Q: What does ML-DFT-HSE06 give for the (100) surface of CeZn2SbSe5 in P21/m (from the bulk band edges)?
A: The ionization energy is 5.5 eV.

Q: What does ML-DFT-r2SCAN give for the (010) surface of MgNi3Te3P2O15 in P-1 (from the bulk band edges)?
A: The ionization energy is 6.7 eV.

Task: estimate the ML-DFT-r2SCAN result for the (1-20) surface of Ge2TaNb3Te8 in P1, #1 (from the bulk band edges).
Answer: ionization energy 4.8 eV

Q: What does ML-DFT-HSE06 give for the (100) surface of Zn2ZrO4 in C2/m, #12 (from the bulk band edges)?
A: The ionization energy is 7.1 eV.

Task: estimate the ML-DFT-HSE06 result for the (100) surface of Bi2O3 in Iba2, #45 (from the bulk band edges).
Answer: ionization energy 5.7 eV

Q: What does ML-DFT-HSE06 give for the (001) surface of BaScBS4 in P21/m (from the bulk band edges)?
A: The ionization energy is 3.3 eV.

Q: What does ML-DFT-r2SCAN give for the (010) surface of AgSnF5 in C2/c, #15 (from the bulk band edges)?
A: The ionization energy is 7.3 eV.

Q: What does ML-DFT-HSE06 give for the (110) surface of Ag3NbSe2O2 in Cmm2 (from the bulk band edges)?
A: The ionization energy is 5.4 eV.